Predictions of a model fitted to DFT for materials that may not exist

amorphous CaSnO3 on 4H-SiC / ML-r2SCAN with hybrid band edges (remark: a learned potential made the glass; this method failed a lab check) / ΔEc (CaSnO3 relative to 4H-SiC) -1.3 eV
amorphous Hf2Dy2O7–4H-SiC interface / ML-r2SCAN with hybrid band edges (remark: a learned potential made the glass; this method failed a lab check; 4f levels left out) / ΔEc (Hf2Dy2O7 relative to 4H-SiC) 0.4 eV
amorphous Al0.6Mg0.4O1.3 on InP / ML-r2SCAN with hybrid band edges (remark: a learned potential made the glass; this method failed a lab check) / ΔEc (Al0.6Mg0.4O1.3 relative to InP) 2.6 eV
amorphous La0.5Si0.5O1.07N0.46–GaN interface / ML-r2SCAN with hybrid band edges (remark: a learned potential made the glass; this method failed a lab check) / ΔEc (La0.5Si0.5O1.07N0.46 relative to GaN) 2.0 eV
amorphous Si0.3Ti0.7O2–InGaP2 interface / ML-r2SCAN with hybrid band edges (remark: a learned potential made the glass; this method failed a lab check) / ΔEc (Ti0.7Si0.3O2 relative to InGaP2) 1.1 eV
amorphous Ge0.8Ta0.2O1.11N0.12–4H-SiC interface / ML-r2SCAN with hybrid band edges (remark: a learned potential made the glass; this method failed a lab check) / ΔEc (Ge0.8Ta0.2O1.11N0.12 relative to 4H-SiC) 0.2 eV
amorphous GaNdO3 on monolayer MoS2 / ML-r2SCAN with hybrid band edges (remark: a learned potential made the glass; this method failed a lab check; 4f levels left out) / ΔEc (GaNdO3 relative to MoS2) 2.5 eV
amorphous Si0.9Hf0.1O2 on InP / ML-r2SCAN with hybrid band edges (remark: a learned potential made the glass; this method failed a lab check) / ΔEc (Si0.9Hf0.1O2 relative to InP) 4.4 eV
amorphous Hf0.9Y0.1O1.95–1L-MoS2 interface / ML-r2SCAN with hybrid band edges (remark: a learned potential made the glass; this method failed a lab check) / ΔEc (Hf0.9Y0.1O1.95 relative to MoS2) 2.5 eV
amorphous Sc0.6Zr0.4O1.7–4H-SiC interface / ML-r2SCAN with hybrid band edges (remark: a learned potential made the glass; this method failed a lab check) / ΔEc (Sc0.6Zr0.4O1.7 relative to 4H-SiC) 0.5 eV
amorphous LaN0.14O1.29–GaN interface / ML-r2SCAN with hybrid band edges (remark: a learned potential made the glass; this method failed a lab check) / ΔEc (La1O1.29N0.14 relative to GaN) 1.2 eV
amorphous Ga0.9La0.1O1.5–1L-MoS2 interface / ML-r2SCAN with hybrid band edges (remark: a learned potential made the glass; this method failed a lab check) / ΔEc (Ga0.9La0.1O1.5 relative to MoS2) 0.7 eV